Estimated by a model fitted to DFT

Calculations on orthorhombic FeAl3Si2 (001) on orthorhombic Pt2Ge3 (100) with ML-r2SCAN+rVV10 yield a work of separation W_sep of 3.37 J/m².
With ML-r2SCAN+rVV10, we obtain for orthorhombic Ni2Si (100) on cubic TiIr3 (110) a work of separation W_sep of 5.15 J/m².
With ML-r2SCAN+rVV10, we obtain for rhombohedral NaYS2 (0001) on hexagonal ZnS (0001)B a work of separation W_sep of 0.39 J/m².
Calculations on P42/mnm MoO2(101) on P63/mmc Nb2AlC(0001) with ML-r2SCAN+rVV10 yield a work of separation W_sep of 3.95 J/m².
Calculations on P42/mnm TaO2(100) on Fm-3m NaF(100) with ML-r2SCAN+rVV10 (remark: this method failed a lab check: work of separation) yield a work of separation W_sep of 0.44 J/m².
Calculations on orthorhombic Ni3B (001) on rhombohedral RbTbSe2 (10-11) with ML-r2SCAN+rVV10 (remark: this method failed a lab check: work of separation) yield a work of separation W_sep of 1.22 J/m².
Calculations on cubic ZrC (100) on cubic LaMg (100) with ML-r2SCAN+rVV10 yield a work of separation W_sep of 1.81 J/m².
With ML-r2SCAN+rVV10, we obtain for RuAl (110) on a SnO (001) substrate (remark: this method failed a lab check: a work of adhesion's change between two substrates) a work of separation W_sep of 1.58 J/m².
With ML-r2SCAN+rVV10, we obtain for orthorhombic NiB (010) on cubic ZnRh2O4 (110) (remark: this method failed a lab check: work of separation) a work of separation W_sep of 2.54 J/m².
Calculations on monoclinic HfTe3 (001) on orthorhombic Ca3Ti2O7 (100) with ML-r2SCAN+rVV10 (remark: this method failed a lab check: work of separation) yield a work of separation W_sep of 0.47 J/m².
With ML-r2SCAN+rVV10, we obtain for cubic HfC (100) on cubic LaMg (110) a work of separation W_sep of 2.2 J/m².
With ML-r2SCAN+rVV10, we obtain for tetragonal RuO2 (100) on monoclinic MoO2 (10-1) a work of separation W_sep of 1.95 J/m².
Calculations on Pm-3m TaIr3(111) on I4/mmm K2MgH4(001) with ML-r2SCAN+rVV10 (remark: this method failed a lab check: work of separation) yield a work of separation W_sep of 0.72 J/m².
With ML-r2SCAN+rVV10, we obtain for Pm-3m LaZn(100) on Pnma NiSi(001) a work of separation W_sep of 3.08 J/m².
With ML-r2SCAN+rVV10, we obtain for Pm-3n Nb3Au(100) on Pnma Ir3Si4(100) a work of separation W_sep of 3.99 J/m².
With ML-r2SCAN+rVV10, we obtain for cubic YIr2 (111) on rhombohedral Bi2Se3 (0001) (remark: this method failed a lab check: work of separation) a work of separation W_sep of 2.03 J/m².
Calculations on hexagonal MoP (10-10) on cubic AuZn (111) with ML-r2SCAN+rVV10 yield a work of separation W_sep of 1.82 J/m².
Calculations on cubic ErMg (110) on cubic Ir (110) with ML-r2SCAN+rVV10 yield a work of separation W_sep of 4.94 J/m².
Calculations on hexagonal AlTi4N3 (0001) on orthorhombic NiB (110) with ML-r2SCAN+rVV10 yield a work of separation W_sep of 4.94 J/m².
With ML-r2SCAN+rVV10, we obtain for tetragonal Co2B (101) on orthorhombic Cu2HgSiS4 (010) (remark: this method failed a lab check: work of separation) a work of separation W_sep of 1.58 J/m².
With ML-r2SCAN+rVV10, we obtain for C2/m Nb2Se(100) on Pm-3m YZn(100) a work of separation W_sep of 2.28 J/m².
Calculations on hexagonal Zr (0001) on cubic NbO (100) with ML-r2SCAN+rVV10 yield a work of separation W_sep of 4.14 J/m².
Calculations on rhombohedral Y2C (10-14) on cubic NbC (100) with ML-r2SCAN+rVV10 yield a work of separation W_sep of 2.29 J/m².
Calculations on cubic LiBr (100) on tetragonal SrZnF4 (001) with ML-r2SCAN+rVV10 yield a work of separation W_sep of 0.86 J/m².